Estimates, from a fitted model

For each compound: ML-estimated enthalpy of formation [eV/atom]; ML-estimated volume per atom [Å³/atom]
GaNaF4 | -3.0 12.54
CuI2 | -0.23 32.1
EuH3Cl6 | -1.4 20.8
AlMoCo2 | -0.27 12.63
IrSr | -0.20 26.7
P63/mmc HCr2 | 0.00 8.66
YbH3CSO7 | -1.8 10.68
IF3 | -1.3 17.30
Fe2Mg | 0.02 14.15
ScBr3 | -2.0 30.5
HoMo2 | -0.01 19.46
In4CdO7 | -1.8 13.09
Ag3Mn | 0.03 17.02
GdS1.01O0.0144N0.0006 | -2.3 21.5
IrF2 | -1.3 12.85
RuGa3Br12 | -0.9 31.6